Estimates, from a fitted model

Columns: ML-estimated band gap [eV]; ML-estimated dielectric constant; ML-estimated volume per atom [Å³]; ML-estimated melting temperature [K]; ML-estimated bulk modulus [GPa]
AlTmO₃ is 7.90 15.5 9.98 2197 211
Cs₁.₂Rb₀.₈CrO₄ is 2.98 7.5 20.3 1090 24.3
Zn₃K₂Ge₂S₈ is 3.23 8.3 23.9 1084 27.9
LiCo₂As₂.₃V₀.₇O₁₀ is 2.36 9.4 11.65 1151 81
BaRu₀.₆₇Fe₀.₃₃O₃ is 0.76 30.3 13.43 1651 125
Si₀.₉Pd₀.₁C is 2.32 11.5 10.84 2262 199
Na₆Zn₀.₆₃Cd₀.₃₇Se₄ is 2.76 8.0 25.2 1152 28.1
AlSrSi₄N₅O₃ (Cmc2₁, #36) is 5.46 9.2 12.15 1953 133